Machine-learning estimates, not calculations

| crystal | method | remark | result |
|---|---|---|---|
| Pnnm CuSe2(010) on Fd-3m Ti2C(111) | ML-estimated r²SCAN+rVV10 | - | separation work 4.2 J m⁻² |
| tetragonal Ta2B(211) on top of cubic Ir3Ge7(110) | ML-estimated r²SCAN+rVV10 | - | separation work 3.7 J m⁻² |
| ε-Cu15Si4(110) on top of hexagonal Tc(10-11) | ML-estimated r²SCAN+rVV10 | - | separation work 4.6 J m⁻² |
| Fddd TiGe2(010) on P6/mmm ZrB2(0001) | ML-estimated r²SCAN+rVV10 | - | separation work 3.8 J m⁻² |
| face-centered cubic Pd(111) on top of tetragonal Mo5Si3(101) | ML-estimated r²SCAN+rVV10 | - | separation work 4.6 J m⁻² |
| P21/m HfS3(001) on P6322 BaAl2O4(0001) | ML-estimated r²SCAN+rVV10 | - | separation work 0.4 J m⁻² |
| cubic SrMg(110) on top of CsCl-type TiRe(110) | ML-estimated r²SCAN+rVV10 | - | separation work 2.3 J m⁻² |
| interface between Tl(0001) and MoO2(−101) | ML-estimated r²SCAN+rVV10 | this method has passed no lab check, and failed one on pairs that react | ideal work of separation (W_sep) 0.7 J m⁻² |